Surrogate-model predictions

surrogate HSE06 predicts that C on O's site next to Cd on Al's site in α-Al2O3 in R-3c (remark: shallow levels aren't counted) has an ε(5+/3+) − E_v of 1.31 eV.

ML-r²SCAN gives vanadium hopping between interstitial positions in HfO2 in P21/c (monoclinic, 5+ charge state) a migration barrier of 2.17 eV.

estimated HSE06 predicts that the F_i–Ni_i center in m-ZrO2 has a binding energy of the complex (isolated defects minus complex) for Fermi level at the host's own trapped hole's level of 0 eV.

ML-estimated HSE06 predicts that the B_C–Cl_C center in beta-SiC has a binding energy of the complex (isolated defects minus complex) for neutral pair from neutral constituents of 2.37 eV.

ML-HSE06 predicts that the Ni_i–Si_i center in Si has a binding energy of the complex (isolated defects minus complex) for Fermi energy at the conduction band edge of 0.84 eV.

ML-estimated HSE06 gives the F_Sb–Ga_Sb center in GaSb a binding energy of the complex (isolated defects minus complex) for (F_Sb–Ga_Sb)[2-] from F_Sb[0] + Ga_Sb[2-] of 0.35 eV.

ML-predicted HSE06 predicts that Ca on Zr's site next to Li on Zr's site in HfZrO4 in Pc (an ordered alloy) (remark: shallow levels aren't counted) has an ε(2-/3-) − E_v of 1.66 eV.

ML-predicted HSE06 predicts that La migration by the vacancy mechanism in Ga2O3 in C2/m (β-phase, on Ga's site, paired with a vacancy of Ga, charge -3) has a migration barrier of 2.35 eV.

ML-HSE06 predicts that the Co_i–O_i center in α-SnO in P4/nmm has a binding energy of the complex (isolated defects minus complex) for neutral pair from neutral constituents of 1.11 eV.

ML-estimated HSE06 gives Mo on Ga's site next to interstitial F in zinc-blende GaAs in F-43m a binding energy of the complex (isolated defects minus complex) for (Mo_Ga–F_i)[0] from Mo_Ga[1+] + F_i[1-] of 0.6 eV.

estimated HSE06 predicts that Co hopping between interstitial positions in BN in P63/mmc (hexagonal, neutral charge state) has a migration barrier of 0.17 eV.

ML-HSE06 predicts that interstitial Li next to interstitial O in anatase TiO2 in I41/amd has a binding energy of the complex (isolated defects minus complex) for neutral pair from neutral constituents of 0.8 eV.

ML-predicted HSE06 predicts that the Al_Y–Li_i center in bixbyite Y2O3 (remark: shallow levels aren't counted) has an ε(2+/1+) − E_v of 0.69 eV.

ML-predicted HSE06 gives the Ca_Si–Sc_Si center in beta-Si3N4 in P63/m a binding energy of the complex (isolated defects minus complex) for (Ca_Si–Sc_Si)[2-] from Ca_Si[1-] + Sc_Si[1-] of -0.3 eV.

ML-predicted HSE06 predicts that the Cl_O–Zr_Sn center in rutile SnO2 in P42/mnm (remark: shallow levels aren't counted) has an ε(3+/1+) − E_v of 0.17 eV.

surrogate HSE06 gives the Be_Si–K_i center in low quartz (SiO2) a binding energy of the complex (isolated defects minus complex) for (Be_Si–K_i)[0] from Be_Si[1-] + K_i[1+] of 1.9 eV.

surrogate HSE06 gives the Mn_Ga–Nb_Ga center in GaN a binding energy of the complex (isolated defects minus complex) for Fermi energy at the conduction band edge of 0.37 eV.

estimated HSE06 predicts that Mg on Mo's site next to a vacancy of Mo in 2H-MoS2 in P63/mmc (remark: shallow levels aren't counted) has an ε(2-/3-) − E_v of 1.23 eV.

ML-estimated HSE06 gives the F_As–F_i center in AlAs a binding energy of the complex (isolated defects minus complex) for (F_As–F_i)[1+] from F_As[2+] + F_i[1-] of 2.46 eV.

ML-estimated r²SCAN predicts that W hopping between interstitial positions in Sc2O3 in Ia-3 (bixbyite, 6+ charge state) has a migration barrier of 2.33 eV.

ML-HSE06 predicts that Cu on In's site next to Si on In's site in zinc-blende InP in F-43m (remark: shallow levels aren't counted) has a donor ionization energy (1+/0) of 1.32 eV.

ML-predicted HSE06 predicts that the Cd_Zn–Mg_Ga center in InGaZnO4 in P2/m (an ordered alloy) (remark: shallow levels aren't counted) has an E_c − ε(0/1-) of 2.4 eV.

ML-estimated HSE06 gives Ga on O's site next to Sr on Si's site in Si2N2O in Cmc21 (remark: shallow levels aren't counted) an ε(2+/1+) − E_v of 1.56 eV.

ML-HSE06 gives the C_O–Sc_Mg center in MgO a binding energy of the complex (isolated defects minus complex) for (C_O–Sc_Mg)[3+] from C_O[2+] + Sc_Mg[1+] of -0.75 eV.